Estimates, from a fitted model

Columns: ML-estimated atomic volume [Å³/atom]; ML-estimated enthalpy of formation [eV/atom]; ML-estimated Debye θ [K]; ML-estimated thermal conductivity [W/(m K)]; ML-estimated bulk modulus K [GPa]
Lu₂C₄O, 12.4 -0.98 376 9 130
monoclinic ZnAg₄K₅N₂O₄ (P2₁/c, no. 14), 21 -0.73 220 1.2 36
Ba₂AlVO₆, 13.7 -3.15 441 3.2 110
La₃GaCl₃, 30 -1.85 230 6.4 46
Ba2H8IrO8, 10.6 -1.50 283 1.3 38
LiEu₃GeCl₃O₄, 18.5 -2.77 276 1.8 53
AlAs₀.₃P₀.₇, 21 -0.76 474 27 80
NaLaO2 (I41/amd), 16.1 -2.96 380 3.3 80